orthorhombic GaY3S6 [Cmc21], Mg_Ga center; ML-r2SCAN with HSE06 band edges (remark: further charges may be stable); charge-state transition level (-/0) referenced to the VBM 0.43 eV
ZrOs2 on Ge(001); ML-r2SCAN with HSE06 band edges (remark: this method failed a lab check); Schottky barrier height for electrons 0.42 eV